Surrogate-model predictions

hexagonal close-packed Os (101̄1) grown on sillenite-type Bi₁₂SiO₂₀ (110) by surrogate r2SCAN+rVV10 (remark: this method failed a lab check: work of separation) → work of separation per unit area 2 J/m^2
P63/mcm Sc5Ge3(10-10) on Cmcm Al2TiO5(010) by surrogate r2SCAN+rVV10 (remark: this method failed a lab check: work of separation) → work of separation per unit area 1.88 J/m^2
body-centered cubic W (110) grown on cubic spinel ZnAl₂S₄ (100) by surrogate r2SCAN+rVV10 (remark: this method failed a lab check: work of separation) → work of separation per unit area 2.34 J/m^2
monoclinic Ni₃Sn₄ (001) grown on rhombohedral Pd₂₀Te₇ (011̄2) by surrogate r2SCAN+rVV10 → work of separation per unit area 2.29 J/m^2
P63/mmc Ti3Al(0001) on C2/c SnNb2O6(100) by surrogate r2SCAN+rVV10 (remark: this method failed a lab check: work of separation) → work of separation per unit area 1.72 J/m^2
Pt(001) on LaB6(111) (calcium hexaboride structure) by surrogate r2SCAN+rVV10 (remark: this method has passed no lab check, and failed one on pairs that react) → interface separation energy 3.24 J/m^2
cubic HfB₁₂ (100) grown on cubic Ir (100) by surrogate r2SCAN+rVV10 → work of separation per unit area 6.26 J/m^2
delafossite PtCoO₂ (0001) grown on cubic InAs (111)A by surrogate r2SCAN+rVV10 (remark: this method failed a lab check: work of separation) → work of separation per unit area 3.75 J/m^2